Predictions of a model fitted to DFT.

With ML-r²SCAN with HSE06 band edges, we obtain for the Ta3Sn/GaN (000-1) contact (remark: this method failed a lab check) a Schottky barrier to the conduction band of 0.94 eV.

With ML-r²SCAN+rVV10 with HSE06 band edges, we obtain for the La2O3 (0001)/Re (0001) interface a Schottky barrier to the conduction band of 1.87 eV.

With ML-r²SCAN+rVV10, we obtain for a (111) slab of Hf4Sn2N (space group Pbam, orthorhombic) a WF of 3.94 eV.

Calculations on the interface of BaZrxTi1−xO3 (x = 0.5) with BaZrO3 on Ba0.5Pb0.5Hf0.25Sn0.75O3(001) with an ML model of a dielectric-dependent hybrid + spin-orbit coupling (remark: this method failed a lab check) yield a conduction-band edge of BaZrO3 above that of BaZr0.5Ti0.5O3 of 0.91 eV.

With ML-r2SCAN meta-GGA, we obtain for Ir16Si15P (space group Cm, monoclinic) a ΔEf of -0.66 eV atom⁻¹.

With ML-r²SCAN with HSE06 band edges, we obtain for the Ti3AlC2/diamond (100) contact (remark: this method failed a lab check) a Schottky barrier to the conduction band of 3.98 eV.

With ML-r²SCAN+U, we obtain for a (11-2) slab of Sr2MnGe2O8 (space group C2/m, monoclinic) an IP of 6.08 eV.

With ML-DD-RSH-CAM, we obtain for V_O in SrTiO2(TeO3) (space group P-1, triclinic) (remark: further charges may be stable) a donor level (1+/0) above Ev of 3.52 eV.

Calculations on the interface of InxGa1−xN (x = 0.25) with InxAl1−xN (x = 0.0625) on Al0.375Ga0.625N(0001) with ML-HSE06 + spin-orbit coupling (remark: this method failed a lab check) yield a valence-band edge of In0.25Ga0.75N above that of In0.0625Al0.9375N of 0.92 eV.

With ML-r2SCAN meta-GGA, we obtain for the interface between crystalline NbN and SiO2 (remark: a learned potential made the glass; this method failed a lab check) a metal gate effective work function of 3.53 eV.

With ML-HSE06 + spin-orbit coupling, we obtain for In0.0625Ga0.9375As0.75Sb0.25/AlAs0.75Sb0.25 on In0.25Al0.75As(001) (remark: this method failed a lab check) a valence-band edge of In0.0625Ga0.9375As0.75Sb0.25 above that of AlAs0.75Sb0.25 of 0.49 eV.

Calculations on BaCoAl6 (space group P4/mmm, tetragonal) with ML-r2SCAN meta-GGA yield a predicted energy band gap of 0.00 eV.

Calculations on 1L Bi2Se3 supported on Mo (111) with ML-r²SCAN+rVV10 yield an unrelaxed W_sep of 4.45 J m⁻².

With ML-r2SCAN meta-GGA, we obtain for In3SiGeIr2 (space group Cmcm, orthorhombic) an unscreened plasma frequency of 3.96 eV.

With ML-r²SCAN+rVV10, we obtain for C6H6F4N4O8 (space group P21/c, monoclinic) an electron effective mass of 10.8 m_e.

Calculations on Li6La2UN6 (space group P-31m, trigonal) with ML-r2SCAN meta-GGA yield an electron effective mass of 5.3 m_e.

Calculations on Tl3ZnBr4Cl (space group Amm2) with ML-r²SCAN+rVV10 yield a hole eff. mass of 0.96 m_e.

With ML-r²SCAN+rVV10, we obtain for C22H26CdN4O6 (space group C2, monoclinic) a hole eff. mass of 10.5 m_e.

With ML-r²SCAN+U and HSE06, we obtain for Fe2NiMnO6 (space group P21/c, monoclinic) a high-frequency dielectric constant of 6.40.

Calculations on Mn_In in In3AsS4 (space group I-42m, tetragonal) (in the growth limit that most favours this defect) with ML-r²SCAN with HSE06 band edges (remark: further charges may be stable) yield a formation energy with the Fermi level at midgap of 0.11 eV.

With ML-r²SCAN+rVV10, we obtain for monoclinic SrNb2O6 (010) deposited on triclinic HfZrO4 (110) [baddeleyite (110)] (remark: this method failed a lab check) an interface separation energy of 1.78 J m⁻².

With ML-r2SCAN meta-GGA, we obtain for Li2FeO2 (space group Immm, orthorhombic) a high-frequency dielectric constant of 4.08.

Calculations on a (11-20) slab of Rb2Lu3TiInO9 (space group P3, trigonal) (from the bulk band edges) with ML-r2SCAN meta-GGA yield an IP of 5.35 eV.

With ML-r2SCAN meta-GGA, we obtain for Fe3Cu42Ge7 (space group Pm-3m) a shear modulus of elasticity of 48.6 GPa.